README: all listed values are machine-learned estimates of what the stated method would give and should not be cited as calculations or measurements. Some random noise has been added.

We consider the O_i defect sitting between the CrGe film and the Si(111) surface (remark: an idealized interface), for which the ML-estimated r2SCAN interface segregation energy is -0.27 eV.
The ML-estimated r2SCAN functional places the bulk-to-interface transfer energy (dopant energy at the best interface site minus that in the semiconductor) for Te on the Si sublattice located at the Si(110)/Pt (fcc) boundary (remark: an idealized interface) at -1.9 eV.
Entry for O at an interstitial site at the interface of ZrZn on Ge(110) (remark: an idealized interface): ML-estimated r2SCAN segregation energy per dopant atom = about -3.1 eV.
The ML-estimated r2SCAN number for the dopant segregation energy (positive if the dopant prefers the semiconductor interior to every interface site) of Ga occupying one Si site sitting between the Mo3Ge film and the Si(111) surface (remark: an idealized interface) is -1.3 eV.
Going by ML-estimated r2SCAN, the segregation energy (dopant energy at the best interface site minus that inside the semiconductor) for the Sr (fcc)/Ge(111) heterointerface hosting interstitial O (remark: an idealized interface) should be -3.26 eV.
According to ML-estimated r2SCAN, the segregation energy (best interface site versus semiconductor bulk, negative values favour pile-up) for the HfNi2Si2/Si(111) heterointerface hosting a single Se atom replacing Si (remark: an idealized interface) equals -2.9 eV.
The ML-estimated r2SCAN prediction for the interfacial segregation energy of the Pt2Si/Si(111) interface with the Zn interstitial (remark: an idealized interface) is -2.0 eV.
The ML-estimated r2SCAN functional places the interface segregation energy (lowest-energy interface site minus semiconductor bulk site) for the Au interstitial at the interface of Si(001) with an overlayer of AuAl2 (remark: an idealized interface) at -2.43 eV.
In the ML-estimated r2SCAN description of Pd at an interstitial site sitting between the WSi2 film and the Ge(001) surface (remark: an idealized interface), the segregation energy is about -1.80 eV.
The table lists the ML-estimated r2SCAN segregation energy for substitutional Se on the Ge site at the plane of contact between Tl (hcp) and Ge(110) (remark: an idealized interface) as about -2.5 eV.
When substitutional C at the plane of contact between amorphous Zn0.7Zr0.3O1.3 and Si(001) (remark: an idealized interface; a learned potential made the glass) is treated with ML-estimated r2SCAN, the interfacial segregation energy (energy at the preferred interface site, taking the semiconductor interior as zero) is -0.65 eV.
The energy of segregation (dopant at the optimal interface site minus dopant in the semiconductor) obtained with ML-estimated r2SCAN for N on a host lattice site where ScNi2Ga (relaxed from COD 1523490) meets Si(110) (remark: an idealized interface) is -2.7 eV.
ML-estimated r2SCAN segregation energy for Al at a site normally held by Ge at the plane of contact between amorphous Al2Si2O7 and Ge(001) (remark: an idealized interface; a learned potential made the glass): -3.12 eV.
For Zn at an interstitial site at an interface site in the VSi2 (CrSi2 type)/Si(110) stack (remark: an idealized interface), the interfacial dopant segregation energy expected from ML-estimated r2SCAN is about -1.9 eV.
